Estimates, from a fitted model

# ML-estimated band gap [electron volts]; ML-estimated polycrystalline bulk modulus [GPa]; ML-estimated formation enthalpy [eV/atom]; ML-estimated total thermal conductivity [W/m·K]
NbNS: 1.36 150 -1.06 9.2
K1.4Cs0.6In3AgSe6: 1.77 24 -0.84 0.52
AuGaCl6: 2.24 11 -0.82 1.39
Fe2Be3Si6O18: 3.73 140 -2.87 6.9
CuH5Ga5Br3: 3.07 19 -0.38 1.87
MnSm2Te5Br2S13: 1.59 26 -0.61 0.87
Ta2In0.08Pd0.92S6: 0.81 49 -0.92 11.2
Li0.53Na0.47AsSe2: 1.51 24 -0.62 0.91
BaHf0.7Sn0.3S3: 1.86 68 -1.90 0.90
Sn0.85SeGe0.15: 0.86 34 -0.42 0.77
Al0.48Cr0.02Ga1.44In0.06O3: 5.00 190 -2.52 6.5
Al2Cr2S7Sr: 1.86 47 -1.34 1.06
InLaBa2Te5: 1.43 32 -1.51 0.56
ZnGeO3 (zinc metagermanate): 4.75 200 -1.94 7.2
EuBr3 (europium tribromide): 2.45 24 -2.03 1.14
AlKI3: 3.39 12 -1.13 0.51
Mn(PO2)2 (P42/mbc): 4.46 54 -2.13 3.55
B8S5.64Te9.36: 1.61 22 -0.17 4.72
CdKAs: 0.43 31 -0.50 2.52
LiAu0.1Mg0.9P: 1.79 51 -0.81 3.69
CuGa0.88In0.12S2: 2.30 90 -0.73 4.16
Au0.27Zn0.73Te2: 0.66 39 -0.27 0.97
KAl0.41Te1.59O6: 2.36 90 -1.61 3.22
KZn2BBr1.4Cl0.6O3: 6.01 28 -2.02 1.83
DyP4.8As0.2: 0.72 65 -0.64 3.46
Li5SiSb3: 1.09 33 -0.51 2.93
Sc2SeO2: 2.65 130 -3.31 7.0
CsHf0.07W1.93O6: 2.94 90 -2.31 2.09
Nb4K3O12: 3.35 110 -2.77 2.47
Cd4Ba0.02Hg0.98Te5 (F-43m): 0.86 39 -0.44 1.19
In2S5: 2.18 27 -0.51 1.37
Nb2Cs3AsTe11: 0.73 17 -0.58 0.53